tetragonal Hf2Pd2As (hafnium palladium arsenide) (P4/mbm) was studied in ML-r2SCAN, where its states at Fermi level with spin-orbit coupling equals 0.386 per eV per atom.
Within ML-r2SCAN, monoclinic Pt-Sn compound Pt4Sn13 (C2/m) is found to have an interband ε2 (3 eV) of 15.6.